Estimates for ideal, clean interfaces

Q: What does estimated r2SCAN+rVV10 give for orthorhombic IrGe(001) on a hexagonal Ru(10-11) substrate?
A: The interface separation energy is 3.95 J m-2.

Task: estimate the estimated r2SCAN+rVV10 result for hexagonal Mo2GaC(10-10) on an orthorhombic RuSb2(110) substrate (remark: this method failed a lab check: work of separation).
Answer: interface separation energy 1.3 J m-2

Q: What does estimated r2SCAN+rVV10 give for L12 ThRh3(100) on an orthorhombic InOF(101) substrate (remark: this method failed a lab check: work of separation)?
A: The interface separation energy is 2.06 J m-2.

Q: What does estimated r2SCAN+rVV10 give for V(110) on VSi-ended V3Si(001) (A15 structure) (remark: this method has passed no lab check, and failed one on pairs that react)?
A: The work of interfacial separation per unit area is 5.18 J m-2.

Q: What does estimated r2SCAN+rVV10 give for hexagonal Ti(10-11) on a monoclinic YTaO4(010) substrate (remark: this method failed a lab check: work of separation)?
A: The interface separation energy is 2 J m-2.

Task: estimate the estimated r2SCAN+rVV10 result for Pm-3m VIr3(100) on Fm-3m MgO(100) (remark: this method failed a lab check: work of separation).
Answer: interface separation energy 1.2 J m-2

Q: What does estimated r2SCAN+rVV10 give for P-3m1 MgBr2(0001) on I41/a CaZnF4(112)?
A: The interface separation energy is 0.25 J m-2.

Task: estimate the estimated r2SCAN+rVV10 result for NaCl-type HoAs(100) on a MAX-phase V2GaC(0001) substrate.
Answer: interface separation energy 2.66 J m-2

Task: estimate the estimated r2SCAN+rVV10 result for orthorhombic Y4C5(110) on a body-centered cubic Li(100) substrate.
Answer: interface separation energy 1.42 J m-2

Q: What does estimated r2SCAN+rVV10 give for hexagonal Hf2S(0001) on a hexagonal Mn5Ge3(10-10) substrate?
A: The interface separation energy is 3.54 J m-2.

Q: What does estimated r2SCAN+rVV10 give for rhombohedral InSe(0001) on a tetragonal Ba2SnO4(001) substrate?
A: The interface separation energy is 0.29 J m-2.

Q: What does estimated r2SCAN+rVV10 give for bcc Cr(110) on a tetragonal SrS2(001) substrate (remark: this method failed a lab check: work of separation)?
A: The interface separation energy is 2.85 J m-2.

Task: estimate the estimated r2SCAN+rVV10 result for I4/mcm Cr5B3(112) on Fm-3m BaF2(111) (remark: this method failed a lab check: work of separation).
Answer: interface separation energy 1.01 J m-2

Task: estimate the estimated r2SCAN+rVV10 result for orthorhombic SrSn(111) on a tetragonal Ga2Te5(101) substrate (remark: this method failed a lab check: work of separation).
Answer: interface separation energy 1.15 J m-2

Task: estimate the estimated r2SCAN+rVV10 result for tetragonal TiH2(101) on a hexagonal Zr(10-11) substrate.
Answer: interface separation energy 2.84 J m-2

Q: What does estimated r2SCAN+rVV10 give for L12 VRh3(110) on an orthorhombic Nb2C(011) substrate?
A: The interface separation energy is 4.07 J m-2.

Task: estimate the estimated r2SCAN+rVV10 result for rhombohedral Sb(0001) on a tetragonal MnO2(100) substrate (remark: this method failed a lab check: work of separation).
Answer: interface separation energy 0.9 J m-2

Task: estimate the estimated r2SCAN+rVV10 result for tetragonal Nb4N5(100) on an orthorhombic KAs(001) substrate (remark: this method failed a lab check: work of separation).
Answer: interface separation energy 0.73 J m-2

Task: estimate the estimated r2SCAN+rVV10 result for hexagonal NbN(10-10) on a rhombohedral LiTaO3(11-20) substrate (remark: this method failed a lab check: work of separation).
Answer: interface separation energy 1.91 J m-2

Task: estimate the estimated r2SCAN+rVV10 result for P213 PdGa(100) on Fm-3m Pd(100).
Answer: interface separation energy 3.44 J m-2

Task: estimate the estimated r2SCAN+rVV10 result for cubic Yb(110) on a hexagonal Hf5Si3(0001) substrate.
Answer: interface separation energy 2.01 J m-2

Task: estimate the estimated r2SCAN+rVV10 result for α-Ga(100) on a rhombohedral PdCoO2(0001) substrate.
Answer: interface separation energy 4.34 J m-2

Task: estimate the estimated r2SCAN+rVV10 result for trigonal PtSe2(0001) on a tetragonal Ta3B2(100) substrate.
Answer: interface separation energy 1.95 J m-2

Task: estimate the estimated r2SCAN+rVV10 result for cubic ScS(100) on a cubic LuMg(110) substrate.
Answer: interface separation energy 1.5 J m-2

Task: estimate the estimated r2SCAN+rVV10 result for Cmc21 BaZnF4(010) on R-3m KErS2(10-14).
Answer: interface separation energy 0.63 J m-2

Q: What does estimated r2SCAN+rVV10 give for hexagonal Cd(0001) on a cubic KCl(100) substrate (remark: this method failed a lab check: work of separation)?
A: The interface separation energy is 0.29 J m-2.

Q: What does estimated r2SCAN+rVV10 give for orthorhombic FeAl6(001) on a post-perovskite CaPtO3(010) substrate (remark: this method failed a lab check: work of separation)?
A: The interface separation energy is 5.29 J m-2.

Task: estimate the estimated r2SCAN+rVV10 result for P63/mmc VP(10-10) on F-43m InAs(110) (remark: this method failed a lab check: work of separation).
Answer: interface separation energy 1.27 J m-2

Q: What does estimated r2SCAN+rVV10 give for fluorite-type DyH2(111) on a hexagonal TaB2(0001) substrate?
A: The interface separation energy is 3.36 J m-2.

Q: What does estimated r2SCAN+rVV10 give for orthorhombic SrSn(010) on a hexagonal MgB2(10-11) substrate?
A: The interface separation energy is 1 J m-2.

Task: estimate the estimated r2SCAN+rVV10 result for PbFCl-type NdSF(001) on a trigonal ZrSe2(0001) substrate.
Answer: interface separation energy 0.27 J m-2

Q: What does estimated r2SCAN+rVV10 give for WC-type ZrTe(10-10) on a tetragonal BiOBr(001) substrate (remark: this method failed a lab check: work of separation)?
A: The interface separation energy is 0.32 J m-2.